Estimates from a network trained on simulations (not simulated directly)

| Formula | Space group | Case | Method | Remark | Result |
|---|---|---|---|---|---|
| V in Ni at 450 K | - | - | ML-DFT (r2SCAN) | - | ΔG_seg at grain boundaries -0.20 eV |
| Zn5Y | No. 191 | - | ML-DFT (r2SCAN) | without LO-TO splitting | ω_max(Γ) 244 cm^-1 |
| crystalline Ta3NbN4 electrode on a-Al2O3 | - | - | ML-DFT (r2SCAN) | a learned potential made the glass | unrelaxed work of separation 1.03 J m⁻² |
| chromium (110) on top of B-terminated ditantalum boride (001) | - | - | ML-r²SCAN+rVV10 | this method failed a lab check | work of separation 4.84 J m⁻² |
| Bi4AlAc2Se4O8 | No. 107 | - | ML-DFT (r2SCAN) | - | plasma frequency 2.16 eV |
| AuSr2Sb | No. 225 | - | ML-DFT (r2SCAN) | - | incompressibility 40.2 GPa |
| RhCuSb4 | No. 14 | (010) facet | ML-DFT (r2SCAN) | - | sulfur adsorption energy calculated with the r²SCAN functional -0.17 eV |
| amorphous Ga51Hf31Zn18 oxide | - | - | ML-r²SCAN+rVV10 | a learned potential made the glass | gravimetric density 6.76 g cm⁻³ |